Read every value below as a machine-learned estimate of what the stated method would give, not as a calculation or measurement. Some random noise has been added.

Applied to ruthenium(0001)/Si-ended lanthanum oxyorthosilicate (010) with O at a dose of 1.3e15 cm^-2 between film and substrate (remark: not checked against measurements), estimated r²SCAN gives the work of separation (relaxed, with the impurity staying on whichever surface gives the lower energy) as 0.59 J/m2.
For a system consisting of the S_O–V_O complex in cuprous oxide (Pn-3m, #224), the estimated HSE06 binding energy of the complex for neutral pair from neutral constituents (positive if bound) is 0.0 eV.
The estimated HSE06 pairing energy (neutral defects, isolated defects minus complex) for the $\mathrm{Zr_{Ge}}$-$\mathrm{Mn_{i}}$ complex in zinc-blende Si$_{0.5}$Ge$_{0.5}$ (ordered alloy) is 1.0 eV.
Density functional theory with estimated HSE06 puts the binding energy Eb (positive = bound) for neutral defects for a defect pair of tantalum substituting for silicon and an oxygen interstitial defect in zinc-blende GeSi (ordered alloy) at 1.78 eV.
The estimated r2SCAN+rVV10 value of the relaxed work of separation for an overlayer of iron(110) on BaO-ended barium titanate (001) with S at an areal density of 6.3 nm^-2 at the buried interface (remark: this method failed a lab check: a work of adhesion's change between two substrates) is 0.3 J/m2.
Estimated r2SCAN+rVV10 relaxed interfacial work of separation for the titanium aluminide (101)/baddeleyite-type hafnium oxide (-111) interface with F impurities at 9.2e14 cm⁻² (remark: this method failed a lab check: a work of adhesion's change between two substrates): 0.88 J/m2.
The estimated HSE06 data give the vacancy-dopant cluster binding energy (amount by which the neutral cluster lies below all its isolated neutral parts) for the dopant-decorated vacancy Te3SnV in diamond cubic elemental silicon (Fd-3m) as about 8.8 eV.
For tin(100) on B-ended zirconium diboride (0001) with 12.4 atoms of C per square nanometre trapped beneath the film (remark: not checked against measurements), the estimated r²SCAN relaxed work of separation is about 0.62 J/m2.
Estimated segregation energy per atom (most stable interface position minus a position inside the semiconductor) for B on a host lattice site sitting between the Hf5Ga3 film and the silicon(100) surface (remark: an idealized interface) (estimated r²SCAN): about -2.3 eV.
For an interface between lead and silicon(110) containing an extra Ru atom between lattice sites (remark: an idealized interface), estimated r²SCAN gives the segregation energy (best interface site versus semiconductor bulk, negative values favour pile-up) as -1.04 eV.
In the case of the Ni interstitial in the interfacial region of dinickel silicide (Co2Si type)/germanium(110) (remark: an idealized interface), the segregation energy from estimated r²SCAN is -1.7 eV.
Within estimated r²SCAN, the work of adhesion (energy per area to part the interface into relaxed surfaces, leaving the impurity where the energy is lower) for the cobalt(0001)-on-calcium fluoride (111) interface carrying Si impurities at 3.9e14 cm⁻² (remark: not checked against measurements) comes to 0.6 J/m2.
For the tin(100)/zinc aluminate (001) junction incorporating S at 1/4 monolayer coverage (remark: not checked against measurements), the estimated r²SCAN relaxed work of separation (impurity left on the energetically preferred surface) is about 0.3 J/m2.
Property: work of separation (relaxed separated slabs minus the joined interface, per unit area, with the impurity on its preferred side); system: a film of vanadium(110) on lithium tantalate (10-10) with 13.5 F atoms per square nanometre at the interface (remark: this method failed a lab check: a work of adhesion's change between two substrates); estimated r2SCAN+rVV10 value: about 0.8 J/m2.
We consider an overlayer of strontium(111) on TaN-ended ditantalum nitride (-12-11) with a sheet density of 1.3e15 Cl atoms per cm² at the buried interface (remark: this method has passed no lab check, and failed one on pairs that react), for which the estimated r2SCAN+rVV10 relaxed film-substrate work of separation is 0.5 J/m2.
The value we adopt for the estimated HSE06 complex binding energy for neutral defects (isolated defects minus complex) of an interstitial Au atom neighboring an interstitial Na atom in m-HfO₂ is about 3.4 eV.
